Machine-learning estimates, not calculations

* diamond-cubic Si, diffusion of interstitial iron, 2+ charge state: surrogate r2SCAN migration barrier 0.68 eV
* alpha-quartz SiO2, bromine-on-oxygen substitution next to a nitrogen-on-oxygen substitution: ML-predicted HSE06 (remark: shallow levels aren't counted) charge-state transition level (+2/+1) referenced to the VBM 0.55 eV
* zinc-blende GaAs, aluminum-on-gallium substitution next to the carbon interstitial: ML-HSE06 binding energy for Al_Ga⁰ + C_i⁻¹ → (Al_Ga-C_i)⁻¹ (positive means attraction) 0.3 eV
* 4H-SiC (P63mc), titanium-on-silicon substitution next to interstitial carbon: ML-estimated HSE06 binding energy for neutral pair from neutral constituents (positive means attraction) 1.17 eV
* 2H-WSe2 (P63/mmc), sulfur-on-selenium substitution next to a scandium-on-tungsten substitution: ML-predicted HSE06 binding energy for S_Se⁰ + Sc_W⁻¹ → (S_Se-Sc_W)⁻¹ (positive means attraction) 0.23 eV
* o-HfO2 (Pca21), beryllium-on-hafnium substitution next to the hafnium vacancy: ML-HSE06 (remark: shallow levels aren't counted) charge-state transition level (-1/-2) referenced to the VBM 1.74 eV
* zinc-blende ZnTe, molybdenum-on-zinc substitution next to the tellurium vacancy: surrogate HSE06 binding energy for Mo_Zn⁻¹ + V_Te⁰ → (Mo_Zn-V_Te)⁻¹ (positive means attraction) 0.67 eV
* bcc Nb, diffusion of the Ga_Nb-V_Nb complex: surrogate r2SCAN migration barrier 1.02 eV
* quartz-type GeO2, nickel-on-germanium substitution next to a scandium-on-germanium substitution: ML-HSE06 binding energy for E_F at the CBM (positive means attraction) -1.2 eV
* corundum Al2O3, diffusion of interstitial carbon, 2+ charge state: surrogate HSE06 migration barrier 3.02 eV
* wurtzite AlN, manganese-on-aluminum substitution next to the oxygen interstitial: ML-predicted HSE06 (remark: shallow levels aren't counted) charge-state transition level (-2/-3) referenced to the VBM 4.11 eV
* ZrHfO4 (Pc), yttrium-on-hafnium substitution next to the hafnium vacancy, atomically ordered alloy: ML-HSE06 (remark: shallow levels aren't counted) charge-state transition level (+1/0) referenced to the VBM 0.74 eV